# Learned estimates of DFT results for materials that may not exist (not first-principles results)

We ran ML-r²SCAN, quasi-harmonic to first order on LaCu$_4$AsP$_2$ [P4/nmm] and found that its direction-averaged linear expansion coefficient α$_L$(300 K) computed with the r2SCAN functional is 16.3 ×10⁻⁶ K⁻¹.
We ran ML-r²SCAN+U on Cs$_4$CuO$_3$ [Cc] and found that its shear modulus G is 7.2 GPa.